Machine-learning estimates, not calculations

## alpha-BeO, Re on Be's site next to interstitial H
surrogate HSE06 results
remark: shallow levels aren't counted
-1/-2 charge-state transition energy above the VBM: 8.15 eV

## rutile SnO2, vacancy-assisted Te on O sites (with V_O) in charge state +2
estimated r2SCAN results
hopping barrier for long-range diffusion: 2.65 eV

## GaN [P63mc], +4 state of Ta interstitial, wurtzite
surrogate r2SCAN results
migration energy: 1.61 eV

## Si2N2O [Cmc21], S at a site normally held by O next to the V_O defect
ML-predicted HSE06 results
remark: shallow levels aren't counted
transition level above valence band (+2/0): 1.37 eV